Surrogate-model predictions for materials that may not exist (not simulated directly).

Gd2Yb(AsO3)2 (Pc) by ML-HSE06 => predicted direct gap E_g,dir with spin-orbit coupling included 1.32 eV
BaLiYS2O (#2), for T = 300 K by ML-r2SCAN => median free path ℓ of the phonons that carry heat 35.1 nm
Mo3B2 (100) on top of K2S3 (010), fit 2 by ML-r2SCAN+rVV10 with HSE06 band edges (remark: this method failed a lab check) => E_F − E_v at the interface 1.59 eV
CsRbInSb2 (Cmcm), at 300 K by ML-r2SCAN+rVV10 => C_V per unit volume 0.97 MJ/(m³ K)